Machine-learning estimates, not calculations

crystal  functional  remark  work of separation [J/m²]
Cu(111) on YB-ended YB2(11−21) (aluminium diboride structure)  ML-predicted r2SCAN+rVV10  this method has passed no lab check, and failed one on pairs that react  2.92